Properties predicted by machine learning (not simulated directly)

Calculations on Tl₂RuCl₅F (I4mm) with ML-r2SCAN+rVV10 shifted to the HSE06 gap yield a birefringence at 589 nm of 0.105. With ML-r²SCAN, we obtain for CoCuNi₂Pd₂ (Pbam) a bulk modulus (K) of 191 GPa.